ML-r²SCAN gives a TiGa₃/GaP(001) Schottky contact an interface energy of 1.0 J/m². ML-r²SCAN gives a TaMoN/BP(001) Schottky contact an interface energy of 0.4 J/m². ML-r²SCAN predicts that a BePd/GaN(0001) Schottky contact has an interface energy of 0.7 J/m². ML-r²SCAN predicts that a RuB₂/CdSe(0001̄) Schottky contact has an interface energy of 1.5 J/m². ML-r²SCAN predicts that Nb3Pt on AlGaN2(000-1) has an interface energy of 0.8 J/m². ML-r²SCAN gives ZrIr3 on AlGaAs2(110) an interface energy of 0.6 J/m². ML-r²SCAN predicts that LaZn on Ge(001) has an interface energy of -1.4 J/m². ML-r²SCAN gives a TaMoN/AlGaSb₂(001) Schottky contact an interface energy of 0.4 J/m². ML-r²SCAN predicts that Ti3Ir on 3C-SiC(001) has an interface energy of 1.2 J/m². ML-r²SCAN predicts that ErSi on Ge(110) has an interface energy of 0.0 J/m². ML-r²SCAN predicts that a Pt₃Pb/InGaAs₂(001) Schottky contact has an interface energy of -0.2 J/m². ML-r²SCAN predicts that Ti2Pd3 on BeTe(001) has an interface energy of 0.6 J/m².